Estimated by a model fitted to DFT

Task: estimate the ML-estimated HSE06 result for a complex of substitutional selenium on the sulfur sublattice and silicon at a tungsten site in tungstenite (WS2) (space group P63/mmc) (remark: shallow levels aren't counted).
Answer: 0/-1 transition level relative to the CBM (downward) 1.2 eV

Task: estimate the ML-predicted HSE06 result for the Be_Ga-C_i complex in zinc-blende GaP (space group F-43m) (remark: shallow levels aren't counted).
Answer: CBM-referenced depth of ε(-1/-2) 0.13 eV

Task: estimate the ML-estimated HSE06 result for the W_Hf-Mn_i pair in HfZrO4 (space group Pc) (an ordered alloy) (remark: shallow levels aren't counted).
Answer: transition level above valence band (-3/-4) 5.18 eV

Q: What does ML-estimated HSE06 give for the Sn interstitial with charge +2 in Y3Al5O12 (garnet)?
A: The migration enthalpy is 1.12 eV.

Q: What does ML-estimated HSE06 give for a complex of an empty O lattice site and interstitial Cl at nearest-neighbour separation in hexagonal La2O3?
A: The energy lowering upon pairing, v_O(+1) + Cl_i(-1) → v_O–Cl_i(0) is 0.88 eV.

Task: estimate the ML-r2SCAN result for interstitial tellurium diffusion in YF3 (space group Pnma) (orthorhombic, charge -2).
Answer: migration enthalpy 1.06 eV

Q: What does surrogate HSE06 give for a nearest-neighbor pair of Sn at a Si site and an Ag_Si substitution in 3C-SiC?
A: The binding energy of the neutral pair is -0.07 eV.

Q: What does estimated HSE06 give for W substituting for Hf beside a W atom occupying a Hf site in monoclinic HfO2 (space group P21/c)?
A: The binding energy (positive if they attract) (between neutral defects) is 0.17 eV.

Q: What does ML-HSE06 give for the Be_Al-La_Al complex in cubic AlAs?
A: The binding energy for E_F pinned at the valence band's top is 0.31 eV.

Task: estimate the ML-predicted HSE06 result for Te on the N site beside a Sr_Si substitution in Si2N2O (space group Cmc21).
Answer: binding energy (positive if they attract) (between neutral defects) 5.91 eV

Task: estimate the estimated HSE06 result for C on O's site next to Na on Mg's site in rock-salt MgO (remark: shallow levels aren't counted).
Answer: location of ε(+2/+1) above the valence band edge 2.12 eV

Q: What does ML-HSE06 give for the P_F-H_i pair in CaF2 (space group Fm-3m)?
A: The binding energy associated with P_F(0) + H_i(+1) → P_F–H_i(+1) is 1.75 eV.

Task: estimate the surrogate r2SCAN result for the -5 state of Li_Al + V_Al complex in Al2O3 (θ-phase).
Answer: rate-limiting migration barrier 2.14 eV

Q: What does ML-predicted HSE06 give for germanium on the lanthanum site next to the oxygen vacancy in rhombohedral LaAlO3?
A: The complex binding energy with E_F at the valence band's top is 0.46 eV.

Task: estimate the ML-HSE06 result for the Mg_Sn-Mn_i complex in rutile SnO2.
Answer: stabilization energy of the pair in Mg_Sn(0) + Mn_i(+3) → Mg_Sn–Mn_i(+3) 3.01 eV

Q: What does estimated HSE06 give for a nearest-neighbor pair of interstitial F and a Ti atom occupying a Ge site in rutile GeO2 (space group P42/mnm)?
A: The reaction energy gain for Ti_Ge(0) + F_i(0) → Ti_Ge–F_i(0) is 0.4 eV.

Task: estimate the ML-HSE06 result for a Be atom at an interstitial site next to a K atom at an interstitial site in wurtzite GaN.
Answer: binding energy (positive if they attract) (Fermi level at the valence band's top) -0.72 eV

Q: What does estimated r2SCAN give for Y-site Na with an adjacent Y vacancy carrying total charge -5 in bixbyite Y2O3?
A: The migration energy is 2.3 eV.

Task: estimate the estimated hybrid DFT (HSE06) result for a pair made of an interstitial vanadium atom and C incorporated on the O sublattice in monoclinic ZrO₂ (space group P2₁/c).
Answer: association energy (C_O²⁻ + vanadiumᵢ²⁺ → (C_O-vanadiumᵢ)⁰, > 0 is attractive) 2.04 eV

Q: What does estimated HSE06 give for a complex of B replacing a C atom and a H interstitial in diamond?
A: The energy released by the reaction B_C(-1) + H_i(0) → B_C–H_i(-1) is -0.21 eV.

Q: What does estimated HSE06 give for a nearest-neighbor pair of rhenium on the silicon site and nitrogen at an oxygen site in zircon-type ZrSiO4?
A: The energy gain upon N_O(-1) + Re_Si(-1) → N_O–Re_Si(-2) is -0.03 eV.

Task: estimate the ML-r2SCAN result for vacancy-assisted S on Te sites (with V_Te) with charge +2 in CdTe (zinc-blende).
Answer: migration enthalpy 1.16 eV

Q: What does surrogate HSE06 give for Cl on Ge's site next to P on Ge's site in diamond-cubic Ge (space group Fd-3m)?
A: The binding energy of the pair in charge state 0 is 1.29 eV.

Task: estimate the estimated r2SCAN result for diffusing Se interstitials with charge 0 in Si3N4 (space group P63/m) (β-phase).
Answer: rate-limiting migration barrier 0.3 eV